{"compound": "P4̄m2 Si₃Ge(110) [diamond structure (100)] deposited on R3̄c Al₂O₃(0001)", "method": "ML-r2SCAN+rVV10 with HSE06 band edges", "valence offset (film less substrate) [eV]": 3.93}
{"compound": "Fm3̄m Rb₂Se(111) deposited on Pnnm CaCl₂(010)", "method": "ML-r2SCAN+rVV10 with HSE06 band edges", "valence offset (film less substrate) [eV]": 5.03}
{"compound": "Pnma LaBO₃(101) deposited on R3̄m KLaS₂(0001), lattice match 2", "method": "ML-r2SCAN+rVV10 with HSE06 band edges", "valence offset (film less substrate) [eV]": -1.94}
{"compound": "R-3m RbYS2(0001) on F-43m AlP(111)A, fit 2", "method": "ML-r2SCAN+rVV10 with HSE06 band edges", "valence offset (film less substrate) [eV]": 1.70}
{"compound": "R3̄m CdCl₂(0001) deposited on C2/m As₂Te₃(001)", "method": "ML-r2SCAN+rVV10 with HSE06 band edges", "valence offset (film less substrate) [eV]": -3.97}
{"compound": "Fm3̄m LiBr(100) deposited on P4/mbm KAlF₄(001)", "method": "ML-r2SCAN+rVV10 with HSE06 band edges", "valence offset (film less substrate) [eV]": 0.90}
{"compound": "P2/c ScNbO₄(110) deposited on R3̄m NaErS₂(0001)", "method": "ML-r2SCAN+rVV10 with HSE06 band edges", "remark": "4f levels left out", "valence offset (film less substrate) [eV]": -3.33}
{"compound": "C2/m Ga₄GeO₈(001) deposited on P4₂/mnm TiO₂(101)", "method": "ML-r2SCAN+rVV10 with HSE06 band edges", "valence offset (film less substrate) [eV]": -0.85}
{"compound": "I4̄2d CuAlS₂(110) deposited on F4̄3m AlSb(110)", "method": "ML-r2SCAN+rVV10 with HSE06 band edges", "valence offset (film less substrate) [eV]": -0.98}
{"compound": "Pnma GdAlO₃(001) deposited on P3̄1m BaSb₂O₆(112̄0), lattice match 2", "method": "ML-r2SCAN+rVV10 with HSE06 band edges", "remark": "4f levels left out", "valence offset (film less substrate) [eV]": 1.06}
{"compound": "R3̄m Sb₂Te₂Se(0001) deposited on P3̄m1 Ge₂As₂Te₅(0001)", "method": "ML-r2SCAN+rVV10 with HSE06 band edges", "valence offset (film less substrate) [eV]": 0.00}
{"compound": "P63mc BeO(11-20) on Amm2 BaTiO3(100)", "method": "ML-r2SCAN+rVV10 with HSE06 band edges", "valence offset (film less substrate) [eV]": -0.55}
{"compound": "P6₃mc GaN(112̄0) deposited on R3̄ CaSnF₆(011̄2)", "method": "ML-r2SCAN+rVV10 with HSE06 band edges", "valence offset (film less substrate) [eV]": 4.18}
{"compound": "R3̄m RbTbS₂(101̄4) deposited on I4/mmm SrO₂(001)", "method": "ML-r2SCAN+rVV10 with HSE06 band edges", "remark": "4f levels left out", "valence offset (film less substrate) [eV]": 1.18}
{"compound": "R3̄m Ba₂NF(011̄2) deposited on Fm3̄m SnF₃(100)", "method": "ML-r2SCAN+rVV10 with HSE06 band edges", "valence offset (film less substrate) [eV]": 2.55}
{"compound": "P3̄m1 Sm₂O₂Se(011̄1) deposited on Fd3̄m Ag₂MoO₄(111)", "method": "ML-r2SCAN+rVV10 with HSE06 band edges", "remark": "4f levels left out", "valence offset (film less substrate) [eV]": 1.16}
{"compound": "Pm3̄m K₃OI(110) deposited on R3m GeTe(112̄0)", "method": "ML-r2SCAN+rVV10 with HSE06 band edges", "valence offset (film less substrate) [eV]": 0.11}
{"compound": "Fm3̄m SrCl₂(111) deposited on Pm3̄m SrTiO₃(110)", "method": "ML-r2SCAN+rVV10 with HSE06 band edges", "valence offset (film less substrate) [eV]": -0.49}
{"compound": "Pnma LaScO3(111) on Pmc21 AlGaN2(100) [wurtzite (11-20)]", "method": "ML-r2SCAN+rVV10 with HSE06 band edges", "valence offset (film less substrate) [eV]": -1.22}
{"compound": "I4̄3d Sc₄C₃(110) deposited on P6₃/mmc MoSe₂(0001)", "method": "ML-r2SCAN+rVV10 with HSE06 band edges", "valence offset (film less substrate) [eV]": 1.16}
{"compound": "P42/mnm MgF2(110) on Fm-3m SrTe(100)", "method": "ML-r2SCAN+rVV10 with HSE06 band edges", "valence offset (film less substrate) [eV]": -6.23}
{"compound": "P2₁2₁2₁ BeO₂H₂(011) deposited on Cmc2₁ Si₂N₂O(110)", "method": "ML-r2SCAN+rVV10 with HSE06 band edges", "valence offset (film less substrate) [eV]": -1.73}
{"compound": "F4̄3m BAs(110) deposited on Fm3̄m BaTe(100)", "method": "ML-r2SCAN+rVV10 with HSE06 band edges", "valence offset (film less substrate) [eV]": 0.43}
{"compound": "P-3m1 CaO2H2(0001) on P63/mmc MoSe2(0001)", "method": "ML-r2SCAN+rVV10 with HSE06 band edges", "valence offset (film less substrate) [eV]": -0.83}
{"compound": "I4/mmm Rb₂CaH₄(001) deposited on Pnma YCrO₃(001)", "method": "ML-r2SCAN+rVV10 with HSE06 band edges", "valence offset (film less substrate) [eV]": -0.61}
{"compound": "Fddd RuGa₂(010) deposited on P3̄m1 ZrSe₂(0001)", "method": "ML-r2SCAN+rVV10 with HSE06 band edges", "valence offset (film less substrate) [eV]": 0.77}
{"compound": "P3̄m1 HfS₂(0001) deposited on Cmcm Al₂TiO₅(023)", "method": "ML-r2SCAN+rVV10 with HSE06 band edges", "valence offset (film less substrate) [eV]": 1.24}
{"compound": "R-3c LaAlO3(01-12) on P3121 Se(10-10), fit 2", "method": "ML-r2SCAN+rVV10 with HSE06 band edges", "valence offset (film less substrate) [eV]": -1.35}
{"compound": "Fm3̄m NiO(100) deposited on P4/nmm LaSF(001)", "method": "ML-r2SCAN+rVV10 with HSE06 band edges", "valence offset (film less substrate) [eV]": 0.85}
{"compound": "R3̄m BaGeF₆(101̄0) deposited on R3̄c Al₂O₃(011̄2), lattice match 2", "method": "ML-r2SCAN+rVV10 with HSE06 band edges", "valence offset (film less substrate) [eV]": -2.97}
{"compound": "Fm-3m SnTe(100) on I4/mmm Ba2ZnN2(110)", "method": "ML-r2SCAN+rVV10 with HSE06 band edges", "valence offset (film less substrate) [eV]": 1.22}
{"compound": "P4mm BaTiO₃(210) deposited on I4/mmm Cs₂HgO₂(110)", "method": "ML-r2SCAN+rVV10 with HSE06 band edges", "valence offset (film less substrate) [eV]": 0.46}